compound	method	remark	result
Zn0.25Cd0.75Se/Cd0.125Mg0.875Te on CdTe(110)	ML-HSE06+SOC	this method failed a lab check	conduction band offset Ec(Cd0.125Mg0.875Te) − Ec(Zn0.25Cd0.75Se) 1.68 eV
In0.6875Al0.125Ga0.1875P–Hg0.4375Zn0.0625Mg0.5Se0.3125Te0.6875 heterointerface, pseudomorphic on MgS0.125Te0.875(001)	ML-HSE06+SOC	this method failed a lab check	conduction band offset Ec(Hg0.4375Zn0.0625Mg0.5Se0.3125Te0.6875) − Ec(In0.6875Al0.125Ga0.1875P) 0.22 eV
Sn0.0625Ge0.9375–GaAs0.0625P0.4375Sb0.5 heterointerface, pseudomorphic on GaAs(001)	ML-HSE06+SOC	this method failed a lab check	conduction band offset Ec(GaAs0.0625P0.4375Sb0.5) − Ec(Ge0.9375Sn0.0625) 0.36 eV
Ga0.5In0.5As–Mg0.5625Zn0.4375Te heterointerface, pseudomorphic on CdTe(001)	ML-HSE06+SOC	this method failed a lab check	conduction band offset Ec(Zn0.4375Mg0.5625Te) − Ec(In0.5Ga0.5As) 1.72 eV
In0.75Ga0.25As/Al0.625Ga0.375Sb on InP(001)	ML-HSE06+SOC	this method failed a lab check	conduction band offset Ec(Al0.625Ga0.375Sb) − Ec(In0.75Ga0.25As) 1.01 eV
GaP0.125As0.875–In0.4375Ga0.5625As0.4375P0.5625 heterointerface, pseudomorphic on AlP0.625Sb0.375(001)	ML-HSE06+SOC	this method failed a lab check	conduction band offset Ec(In0.4375Ga0.5625As0.4375P0.5625) − Ec(GaAs0.875P0.125) -0.06 eV
GaSb0.375P0.625–In0.25Ga0.75As0.75P0.25 heterointerface, pseudomorphic on Ge(110)	ML-HSE06+SOC	this method failed a lab check	conduction band offset Ec(In0.25Ga0.75As0.75P0.25) − Ec(GaP0.625Sb0.375) -0.35 eV
Ga0.4375Al0.5625Sb–MgTe heterointerface, pseudomorphic on AlP(001)	ML-HSE06+SOC	this method failed a lab check	conduction band offset Ec(MgTe) − Ec(Al0.5625Ga0.4375Sb) 0.14 eV
In0.5625Ga0.4375As/ZnS0.375Te0.625 on InP(001)	ML-HSE06+SOC	this method failed a lab check	conduction band offset Ec(ZnS0.375Te0.625) − Ec(In0.5625Ga0.4375As) 0.94 eV
Al0.5Ga0.5As0.875P0.125–Al0.4375In0.5625P heterointerface, pseudomorphic on GaAs(001)	ML-HSE06+SOC	this method failed a lab check	conduction band offset Ec(In0.5625Al0.4375P) − Ec(Al0.5Ga0.5As0.875P0.125) -0.12 eV
Hg0.5625Cd0.0625Mg0.375Te–Cd0.75Zn0.25Te heterointerface, pseudomorphic on CdTe(001)	ML-HSE06+SOC	this method failed a lab check	conduction band offset Ec(Zn0.25Cd0.75Te) − Ec(Hg0.5625Cd0.0625Mg0.375Te) 0.42 eV
Al0.875Ga0.125As0.5Sb0.5–Al0.375In0.625As heterointerface, pseudomorphic on InAs(001)	ML-HSE06+SOC	this method failed a lab check	conduction band offset Ec(In0.625Al0.375As) − Ec(Al0.875Ga0.125As0.5Sb0.5) -0.62 eV
Ga0.1875Al0.8125Sb–Al0.1875Ga0.8125As0.6875Sb0.3125 heterointerface, pseudomorphic on InP(001)	ML-HSE06+SOC	this method failed a lab check	conduction band offset Ec(Al0.1875Ga0.8125As0.6875Sb0.3125) − Ec(Al0.8125Ga0.1875Sb) -0.36 eV
AlAs–AlSb0.125As0.875 heterointerface, pseudomorphic on GaP(001)	ML-HSE06+SOC	this method failed a lab check	conduction band offset Ec(AlAs0.875Sb0.125) − Ec(AlAs) -0.10 eV
Cd0.8125Zn0.1875Se–Ga0.625Al0.375As heterointerface, pseudomorphic on InP(001)	ML-HSE06+SOC	this method failed a lab check	conduction band offset Ec(Al0.375Ga0.625As) − Ec(Zn0.1875Cd0.8125Se) 0.60 eV
Si0.15625Ge0.84375/Si0.46875Ge0.53125 on Si(110)	ML-HSE06+SOC	this method failed a lab check	conduction band offset Ec(Si0.46875Ge0.53125) − Ec(Si0.15625Ge0.84375) -0.01 eV